Properties predicted by machine learning for possibly hypothetical materials (not calculations):

[ML-r2SCAN+rVV10] film of Si3N4(10-10) [P31c] on CaGa4O7(100) [C2/c] (remark: this method failed a lab check): interface separation energy = 2.96 J m-2
[ML-r²SCAN] Si3BP [No. 62]: estimated bandgap energy = 0.35 eV
[ML-r2SCAN+rVV10] Ta19.1Hf8Al3.7O69.2 glass (remark: a learned potential made the glass): density (d) = 7.66 g/cm³
[ML-HSE06 + SOC] Al0.125Ga0.875As0.5Sb0.5/Si1−xGex (x = 0.125) heterostructure (substrate: Si0.25Ge0.75(001)) (remark: this method failed a lab check): ΔEc (Si0.875Ge0.125 relative to Al0.125Ga0.875As0.5Sb0.5) = -0.68 eV